{"compound": "Rb2TiO3", "space_group": "Cmce", "system": "Ti and Rb on each other's sites, charge: 0", "method": "ML-r²SCAN+rVV10", "ΔE for site exchange of a nearby atom pair [eV]": 4.74}
{"compound": "monoclinic Rb2Li2HfS4", "space_group": "No. 12", "method": "ML-r2SCAN", "predicted E_g [eV]": 1.86}